| formula | space group | system | method | κ_L,c [W/mK] |
|---|---|---|---|---|
| Ba2NiN2 | I4/mmm | at 300 K | ML-r²SCAN | 4.0 |
| ThAlTe₂S₆ | Fdd2 | at 300 K | ML-r²SCAN | 0.89 |
| cadmium vanadium oxide (Cd₃V₂O₈) | P2₁ | at 300 K | ML-r²SCAN | 1.11 |
| BaInAsO | P63mc | at 300 K | ML-r²SCAN | 3.13 |
| cesium samarium oxide (CsSmO₂) | R3̄m | at 300 K | ML-r²SCAN+rVV10 | 3.18 |
| lithium aluminum chloride (LiAlCl₆) | P1̄ | at 300 K | ML-r²SCAN | 0.95 |
| calcium nickel oxide (CaNi₄O₅) | C2/m | at 300 K | ML-r²SCAN+U | 12.3 |
| rubidium neodymium telluride (RbNdTe₂) | R3̄m | at 300 K | ML-r²SCAN+rVV10 | 1.94 |